Estimates, from a fitted model

For each compound: ML-estimated bandgap [eV]; ML-estimated enthalpy of formation [eV per atom]; ML-estimated polycrystalline bulk modulus [GPa]; ML-estimated atomic volume [Å^3]
MgAl2Se4 is 3.5, -1.24, 44.3, 23.8
As4S0.9O2.1 is 2.4, -0.65, 17.5, 20.7
Rb2ReBr0.5Cl5.5 is 2.0, -1.53, 16.2, 28.3
MgCrO3 is 1.4, -2.49, 161, 9.92
KLa0.9Cu0.1S2 (R-3m, #166) is 2.8, -2.04, 40.1, 28.4
RbAlSe2 is 3.5, -1.37, 19.1, 30.7
ErSBr is 3.8, -2.29, 26.2, 28.2
YNd2ClO4 is 4.6, -3.65, 93, 17.08